Values estimated by a neural network for materials that may not exist (not calculations)

Ti2Nb2PRu (space group P63/mcm) by ML-DFT (r2SCAN) -> current spin polarization 0 %
Ge2 Ru1 (space group Cmce) by ML-DFT (r2SCAN) -> current spin polarization 21 %
Al2 Mn1 Y6 (space group P-62m) by ML-DFT (r2SCAN) -> current spin polarization 6 %
Nb3 S10 V1 W1 (space group R3m) by ML-r2SCAN+rVV10 -> current spin polarization 10 %